Estimates for ideal, clean interfaces

Within ML-r²SCAN+rVV10, I4/mmm La2BiO2(101) on top of Pnma CaSnO3(010) (remark: this method failed a lab check: work of separation) is found to have a work of separation of 1.98 J/m².
Fd-3m HfW2(110) on Pm-3m TaIr3(100) was studied in ML-r²SCAN+rVV10, where its work of separation equals 5.59 J/m².
Fm-3m ZrN(100) on top of Fd-3m Ag2MoO4(110) was studied in ML-r²SCAN+rVV10 (remark: this method failed a lab check: work of separation), where its work of separation equals 2.83 J/m².
Within ML-r²SCAN+rVV10, R-3m HgIn(11-20) on P63/mmc Cr2AlC(10-10) is found to have a work of separation of 1.49 J/m².
Pm-3n Cr3Si(100) on top of Cmcm TiSi2(010) was studied in ML-r²SCAN+rVV10, where its work of separation equals 3.9 J/m².
P-3m1 Sc2C(01-11) on Pm-3m LuMg(100) was studied in ML-r²SCAN+rVV10, where its work of separation equals 1.9 J/m².
Within ML-r²SCAN+rVV10, Cmcm Y3Ge4(001) on top of Pnma IrSi(011) is found to have a work of separation of 2.78 J/m².
Pnma CaZrO3(001) on top of P42/mnm Bi2MgO6(110) was studied in ML-r²SCAN+rVV10, where its work of separation equals 1.64 J/m².